Task: estimate the ML-HSE06 hybrid DFT result for Ca1 Ga4 Mg1 O8 (space group P2_1/m) (remark: without LO-TO splitting).
Answer: highest optical phonon frequency at Γ 787 cm-1

Task: estimate the ML-r2SCAN meta-GGA result for Ba2 Ga1 Li1 O4 (space group P3_221) (remark: without LO-TO splitting).
Answer: highest optical phonon frequency at Γ 698 cm-1

Task: estimate the ML-r2SCAN meta-GGA result for Ca5(AsO4)3F (calcium arsenate fluoride) (space group P6_3/m) (remark: without LO-TO splitting).
Answer: highest optical phonon frequency at Γ 888 cm-1

Task: estimate the ML-r2SCAN+U result for Ca1 F6 Mg1 Zn1 (space group P-31c) (remark: without LO-TO splitting).
Answer: highest optical phonon frequency at Γ 516 cm-1

Q: What does ML-r2SCAN meta-GGA give for B13H44C13O8 (space group I4mm) (remark: without LO-TO splitting)?
A: The highest optical phonon frequency at Γ is 3468 cm-1.

Task: estimate the ML-r2SCAN+U result for Ba2Mn(SeH)6 (space group P21/c) (remark: without LO-TO splitting).
Answer: highest optical phonon frequency at Γ 2594 cm-1

Task: estimate the ML-r2SCAN+U result for Au2 Co1 F8 (space group C2/m) (remark: without LO-TO splitting).
Answer: highest optical phonon frequency at Γ 600 cm-1

Q: What does ML-r2SCAN meta-GGA give for Ca2Y3NpN6 (space group C2/m) (remark: without LO-TO splitting)?
A: The highest optical phonon frequency at Γ is 581 cm-1.

Q: What does ML-r2SCANh give for Cu3 Na2 S10 Sc4 Y1 (space group Cmcm) (remark: without LO-TO splitting)?
A: The highest optical phonon frequency at Γ is 375 cm-1.

Q: What does ML-r2SCAN+rVV10 give for C13H16Ru (space group P-1) (remark: without LO-TO splitting)?
A: The highest optical phonon frequency at Γ is 3194 cm-1.

Task: estimate the ML-r2SCAN meta-GGA result for columbite calcium metaniobate (remark: without LO-TO splitting).
Answer: highest optical phonon frequency at Γ 867 cm-1

Task: estimate the ML-r2SCAN meta-GGA result for K2SrZr6Cl18 (space group R-3) (remark: without LO-TO splitting).
Answer: highest optical phonon frequency at Γ 335 cm-1

Q: What does ML-r2SCAN meta-GGA give for Er2O2Te (space group P-3m1) (remark: without LO-TO splitting)?
A: The highest optical phonon frequency at Γ is 458 cm-1.

Q: What does ML-r2SCAN meta-GGA give for As2 Cd3 Ga2 P2 S4 Si2 (space group P2) (remark: without LO-TO splitting)?
A: The highest optical phonon frequency at Γ is 495 cm-1.

Task: estimate the ML-r2SCAN+U result for Co1 Nb2 O9 Sr3 (space group P-3m1) (remark: without LO-TO splitting).
Answer: highest optical phonon frequency at Γ 851 cm-1

Task: estimate the ML-r2SCAN meta-GGA result for Ba3 Cl3 F6 In1 (space group P6_3/m) (remark: without LO-TO splitting).
Answer: highest optical phonon frequency at Γ 445 cm-1

Task: estimate the ML-r2SCAN meta-GGA result for As4 B2 H2 In2 Li2 O18 (space group P-1) (remark: without LO-TO splitting).
Answer: highest optical phonon frequency at Γ 3610 cm-1

Q: What does ML-r2SCAN+rVV10 give for F2 K2 O9 Pb3 Se3 (space group P6_3/mmc) (remark: without LO-TO splitting)?
A: The highest optical phonon frequency at Γ is 845 cm-1.

Q: What does ML-HSE06 hybrid DFT give for As2 Ca2 O8 Sr1 (space group R-3) (remark: without LO-TO splitting)?
A: The highest optical phonon frequency at Γ is 876 cm-1.

Q: What does ML-r2SCAN meta-GGA give for MgCuZr2N4 (space group P-3m1) (remark: without LO-TO splitting)?
A: The highest optical phonon frequency at Γ is 691 cm-1.

Q: What does ML-HSE06 hybrid DFT give for Al1 N4 P1 Sr2 (space group I-4) (remark: without LO-TO splitting)?
A: The highest optical phonon frequency at Γ is 963 cm-1.

Task: estimate the ML-r2SCAN meta-GGA result for Ba2 Hf1 O1 S3 (space group Immm) (remark: without LO-TO splitting).
Answer: highest optical phonon frequency at Γ 478 cm-1

Q: What does ML-r2SCAN+U give for O6 V2 Zr1 (space group Pmn2_1) (remark: without LO-TO splitting)?
A: The highest optical phonon frequency at Γ is 800 cm-1.

Task: estimate the ML-r2SCAN meta-GGA result for N24 Si3 Y6 Zn5 (space group P1) (remark: without LO-TO splitting).
Answer: highest optical phonon frequency at Γ 1787 cm-1